crystal; symmetry; theory; surface energy [J/m^2]
(001) CuNi2AsPO8 surface; Pnma, no. 62; ML-r2SCAN+U+rVV10; 1.1